Estimated by a model fitted to DFT

We ran ML-estimated HSE06 on F on S's site next to a vacancy of W in 2H-WS2 (P63/mmc) and found that its binding energy Eb for p-type limit, EF = Ev (positive = bound) is 1.79 eV. We ran ML-HSE06 on a C–Si defect pair (C_{Sn}–Si_{Sn}) in rutile SnO2 and found that its binding energy Eb for (C_{Sn}–Si_{Sn}) (q = 0) from C_{Sn} (q = 0) + Si_{Sn} (q = 0) (positive = bound) is 0.66 eV. When Br on N's site next to Ca on Al's site in wurtzite AlN (P63mc) is calculated with estimated HSE06, the binding energy Eb for neutral pair from neutral constituents (positive = bound) is 4.09 eV. When the complex formed by P on a lattice site and vanadium at an interstitial site in cubic diamond (C) is calculated with ML-predicted HSE06, the binding energy Eb for (P_{C}–vanadium_{i}) (q = 0) from P_{C} (q = 0) + vanadium_{i} (q = 0) (positive = bound) is 2.96 eV. When a F–Se defect pair (F_{As}–Se_{As}) in zinc-blende GaAs (#216) is calculated with surrogate HSE06, the binding energy Eb for neutral pair from neutral constituents (positive = bound) is 0.48 eV. We ran ML-predicted HSE06 on a Cd–N defect pair (Cd_{Ga}–N_{i}) in alpha-GaN and found that its binding energy Eb for neutral pair from neutral constituents (positive = bound) is 2.36 eV. We ran estimated HSE06 on a C–Cd defect pair (C_{Ge}–Cd_{Ge}) in rutile GeO2 and found that its binding energy Eb for (C_{Ge}–Cd_{Ge}) (q = 0) from C_{Ge} (q = 0) + Cd_{Ge} (q = 0) (positive = bound) is 1.18 eV. When a Si–Ti defect pair (Si_{Ga}–Ti_{Ga}) in ZnGaInO4 (#10) (modeled as an ordered alloy) is calculated with estimated HSE06, the binding energy Eb for (Si_{Ga}–Ti_{Ga}) (q = +2) from Si_{Ga} (q = +1) + Ti_{Ga} (q = +1) (positive = bound) is -0.19 eV.